Surrogate-model predictions

According to estimated r²SCAN+rVV10, hexagonal Zr$_{2}$InN(0001) grown on hexagonal AuSn(0001) has a work of separation of 3.48 J m⁻². At the estimated r²SCAN+rVV10 level, orthorhombic AuSn$_{4}$(010) grown on hexagonal Nb$_{2}$AlC(0001) shows a work of separation of 3.36 J m⁻². According to estimated r²SCAN+rVV10, Fd-3m YRh2(100) on Fm-3m NaCl(100) (remark: this method failed a lab check: work of separation) has a work of separation of 0.64 J m⁻². At the estimated r²SCAN+rVV10 level, cubic BaTe(100) grown on cubic CaO(100) shows a work of separation of 0.48 J m⁻². According to estimated r²SCAN+rVV10, monoclinic Pt$_{3}$Si(10$\bar{1}$) grown on W(110) (Im$\bar{3}$m) has a work of separation of 4.55 J m⁻². At the estimated r²SCAN+rVV10 level, Ga(010) in contact with rutile-type SiO$_{2}$(100) (remark: this method failed a lab check: a work of adhesion's change between two substrates) shows a work of separation of 0.24 J m⁻². At the estimated r²SCAN+rVV10 level, CoAl(110) in contact with IrSi(011) (remark: this method has passed no lab check, and failed one on pairs that react) shows a work of separation of 3.43 J m⁻². According to estimated r²SCAN+rVV10, hexagonal Zr$_{2}$InN(0001) grown on rhombohedral CsGeI$_{3}$(11$\bar{2}$0) (remark: this method failed a lab check: work of separation) has a work of separation of 1.82 J m⁻². According to estimated r²SCAN+rVV10, cubic ScPt$_{3}$(100) grown on hexagonal PbI$_{2}$(0001) (remark: this method failed a lab check: work of separation) has a work of separation of 0.93 J m⁻². According to estimated r²SCAN+rVV10, tetragonal CuAu(001) grown on rhombohedral IrF$_{3}$(01$\bar{1}$2) (remark: this method failed a lab check: work of separation) has a work of separation of 2.07 J m⁻². At the estimated r²SCAN+rVV10 level, TaN(10$\bar{1}$0) (P$\bar{6}$2m) grown on orthorhombic FeAs$_{2}$(010) (remark: this method failed a lab check: work of separation) shows a work of separation of 3.32 J m⁻². At the estimated r²SCAN+rVV10 level, Cmcm TaB(111) on Pm-3m SrHg(111) shows a work of separation of 1.86 J m⁻². According to estimated r²SCAN+rVV10, cubic YRh$_{2}$(100) grown on cubic PtIn$_{2}$(111) has a work of separation of 2.68 J m⁻². At the estimated r²SCAN+rVV10 level, hexagonal Zr(10$\bar{1}$1) grown on cubic ZnSe(110) (remark: this method failed a lab check: work of separation) shows a work of separation of 2.24 J m⁻². According to estimated r²SCAN+rVV10, cubic Mo$_{3}$Ga(110) grown on cubic Si(110) (remark: this method failed a lab check: work of separation) has a work of separation of 3.94 J m⁻². According to estimated r²SCAN+rVV10, tetragonal PdHg(101) grown on rhombohedral InSe(0001) (remark: this method failed a lab check: work of separation) has a work of separation of 0.57 J m⁻². According to estimated r²SCAN+rVV10, CuZn(110) in contact with PbWO$_{4}$(001) (remark: this method failed a lab check: a work of adhesion's change between two substrates) has a work of separation of 0.53 J m⁻². According to estimated r²SCAN+rVV10, trigonal SrSb$_{2}$O$_{6}$(10$\bar{1}$2) grown on tetragonal Cu$_{2}$ZnSnS$_{4}$(100) has a work of separation of 1.03 J m⁻². According to estimated r²SCAN+rVV10, tetragonal Sn(101) grown on orthorhombic TlF$_{3}$(010) (remark: this method failed a lab check: work of separation) has a work of separation of 2.26 J m⁻². At the estimated r²SCAN+rVV10 level, hexagonal NbSi$_{2}$(10$\bar{1}$0) grown on cubic MgAu(100) shows a work of separation of 2.49 J m⁻². According to estimated r²SCAN+rVV10, hexagonal GaN(11$\bar{2}$0) grown on hexagonal ZnO(10$\bar{1}$0) has a work of separation of 1.34 J m⁻². At the estimated r²SCAN+rVV10 level, a Nb₃S₄ (101̄0)/Rb₂PtCl₆ (110) junction (remark: this method failed a lab check: work of separation) shows a work of separation of 1.23 J m⁻². According to estimated r²SCAN+rVV10, cubic Pt(100) grown on cubic Mg$_{2}$Ge(110) (remark: this method failed a lab check: work of separation) has a work of separation of 3.94 J m⁻². At the estimated r²SCAN+rVV10 level, rhombohedral LiPb(10$\bar{1}$1) grown on tetragonal CaGeN$_{2}$(001) (remark: this method failed a lab check: work of separation) shows a work of separation of 1.47 J m⁻². At the estimated r²SCAN+rVV10 level, Be(0001) in contact with B-terminated VB$_{2}$(0001) (remark: this method has passed no lab check, and failed one on pairs that react) shows a work of separation of 3.27 J m⁻². According to estimated r²SCAN+rVV10, P63/mmc Tm(10-10) on Pm-3m Fe4N(111) has a work of separation of 3.63 J m⁻². At the estimated r²SCAN+rVV10 level, tetragonal MnPt(001) grown on cubic CaF$_{2}$(110) (remark: this method failed a lab check: work of separation) shows a work of separation of 0.87 J m⁻². At the estimated r²SCAN+rVV10 level, cubic NdZn(100) grown on SiO$_{2}$(001) (I$\bar{4}$2d) (remark: this method failed a lab check: work of separation) shows a work of separation of 2.67 J m⁻². At the estimated r²SCAN+rVV10 level, Pnma Pt2Ge3(100) on P42/mnm V8N(100) shows a work of separation of 4.06 J m⁻². At the estimated r²SCAN+rVV10 level, R-3m KDyS2(10-14) on R-3m KPrS2(10-14) shows a work of separation of 1.15 J m⁻². According to estimated r²SCAN+rVV10, rhombohedral CaCN$_{2}$(01$\bar{1}$2) grown on tetragonal Zr$_{3}$GeO$_{8}$(001) has a work of separation of 1.08 J m⁻². According to estimated r²SCAN+rVV10, orthorhombic ZrO$_{2}$(100) grown on rhombohedral InF$_{3}$(10$\bar{1}$4) has a work of separation of 1.91 J m⁻².